According to ML-r²SCAN, YCo₂Ga₂ (P4/nmm, No. 129) has a unscreened plasma energy of free electrons of 3.05 eV.
At the ML-r²SCAN+rVV10 level, CuAu2ScS4 (P63/mmc) shows a unscreened plasma energy of free electrons of 2.38 eV.